Learned estimates of DFT results for known or invented materials.

With ML-r²SCAN+rVV10, we obtain for PrAl3Br12 in P3_121 an electron effective mass of 14.6 m0.